Estimates, from a fitted model

Columns: ML-estimated refractive index; ML-estimated atomic volume [Å³]; ML-estimated total thermal conductivity [W m⁻¹ K⁻¹]; ML-estimated fundamental gap [eV]
K2SrCl4(H2O)2: 1.56 18.5 0.87 6.7
CuH₄NF₃: 1.52 8.7 1.74 3.8
BeAlGeO₄(OH): 1.71 9.1 6.5 6.4
SiTe₂Na₁₀Br₂O₁₀: 1.66 16.3 1.13 4.1
Cs3ZnI5: 1.80 47 0.462 4.6
LiSi₂LaH₂O₇: 1.67 11.0 1.60 7.1
N₂H₈SnF₆: 1.44 8.8 1.95 6.9
Na₂MgH₈Se₂O₁₂: 1.53 10.6 1.41 5.4